Properties predicted by machine learning for materials that may not exist.

[ML-r2SCAN] orthorhombic Ba₂Ni₄Ga₅ (#71): largest principal plasma frequency = 3.51 eV
[ML-r2SCAN] monoclinic Y₂Co₂GeSiC (#8): largest principal plasma frequency = 3.53 eV